bilayer CrSbSe4 by ML-r2SCAN+rVV10 (remark: this method failed a lab check) -> energy per unit area required to separate the layers 0.304 J m-2
2L-Hf₂PTe₂ by ML-r2SCAN+rVV10 (remark: this method failed a lab check) -> energy per unit area required to separate the layers 0.355 J m-2
2L-KC₃H₃O₃ by ML-r2SCAN+rVV10 (remark: this method failed a lab check) -> energy per unit area required to separate the layers 0.223 J m-2
2L-CdCl₂ by ML-r2SCAN+rVV10 (remark: this method failed a lab check) -> energy per unit area required to separate the layers 0.181 J m-2
2L-MnO by ML-r2SCAN+rVV10 (remark: this method failed a lab check) -> energy per unit area required to separate the layers 0.434 J m-2
bilayer LaPSe4 by ML-r2SCAN+rVV10 (remark: this method failed a lab check) -> energy per unit area required to separate the layers 0.251 J m-2
2L-Ta₃RhSe₈ by ML-r2SCAN+rVV10 (remark: this method failed a lab check) -> energy per unit area required to separate the layers 0.342 J m-2
bilayer Ta3SiTe6 by ML-r2SCAN+rVV10 (remark: this method failed a lab check) -> energy per unit area required to separate the layers 0.362 J m-2